Estimated by a model fitted to DFT

{"compound": "HfO2", "space_group": "Pca21", "system": "first-neighbour pair formed by C occupying one O site and a single Na atom replacing Hf", "method": "surrogate HSE06", "remark": "shallow levels aren't counted", "thermodynamic +5/+3 level above the valence band [eV]": 1.19}